Approximate values from a learned model for real and hypothetical materials (not simulated directly):

ML-r2SCAN meta-GGA predicts that the (110) surface of GeO2 in P42/mnm has a valence band maximum below the vacuum level of 8.13 eV. ML-r²SCAN+U gives ZrTa3O8(101) surface in C2/m a valence band maximum below the vacuum level of 4.22 eV.